Estimates, from a fitted model

For each compound: ML-estimated atomic volume Ω [Å³]; ML-estimated tensile modulus [GPa]
Mg6FeSb2 (space group P-62m) = 21.5 71
Sm2Co3Eu3S2O10 = 13.64 141
CsNb3S2H5O = 15.24 60
monoclinic NaAuI3 (space group P2_1/c, #14) = 36.4 14.3
BAgH3I6F5 = 22.7 13.2
monoclinic Sr3Ga2Se6 (space group C2/c, #15) = 27.5 52
ErSiBiO5 = 13.06 145
Cs2KInCl6 = 31.9 23.7
YMoN3 = 13.83 143
Na2Hg2Te3 = 30.9 23.9
Rb3H10S2Br2O11F = 14.09 22.4
orthorhombic Nb4B3N2 (space group Cmcm, #63) = 10.48 483
BaLaAlO4 = 14.99 141
YGaCo = 18.16 125
triclinic EuPH5GeO7 (space group P-1, #2) = 10.59 68
Ba3Cd3SP2O14 = 14.76 81